Formula  Symmetry  Method  Magnetization M [μB/atom]
NaGaSiO4  Pna21  ML-DFT-r2SCAN  0.000
AsVO2(OF)2  C2/m  ML-r2SCAN+rVV10  0.000
TaCSi  P63/mmc  ML-DFT-r2SCAN  0.000
Sc8Co9Si4Ag15  P63/mmc  ML-DFT-r2SCAN  0.001